Neural-network predictions for possibly hypothetical materials

La2AuH2(01-18) surface (R-3m)
functional: ML-r2SCAN+rVV10
surface energy: 0.90 J m⁻²

FeIrB3(131) surface (Cmcm)
functional: ML-DFT (r2SCAN)
surface energy: 1.47 J m⁻²

Ag5Pd4(211) surface (I4/mmm)
functional: ML-DFT (r2SCAN)
surface energy: 1.33 J m⁻²

NbCo(0001) surface (R-3m)
functional: ML-DFT (r2SCAN)
surface energy: 2.56 J m⁻²

ZnNi2O3(10-11) surface (P-3m1)
functional: ML-DFT (r2SCAN)
surface energy: 1.36 J m⁻²

PtZnP2 (Pca21), (001) surface
functional: ML-DFT (r2SCAN)
surface energy: 0.97 J m⁻²

Rb2Al4O7(11-20) surface (P-31m)
functional: ML-r2SCAN+rVV10
surface energy: 1.34 J m⁻²

WTeO6 (P21), (10-1) surface
functional: ML-DFT (r2SCAN)
surface energy: 1.06 J m⁻²

Mn2Ti2H3 (Pbam), (100) surface
functional: ML-DFT (r2SCAN)
surface energy: 1.76 J m⁻²

Ba2Lu2Mg2Ge7C7O7(010) surface (P-1)
functional: ML-r2SCAN+rVV10
surface energy: 1.39 J m⁻²

ZrRu2C2(130) surface (Cmcm)
functional: ML-DFT (r2SCAN)
surface energy: 1.78 J m⁻²

ScPt6Sn(112) surface (P4/mmm)
functional: ML-DFT (r2SCAN)
surface energy: 1.67 J m⁻²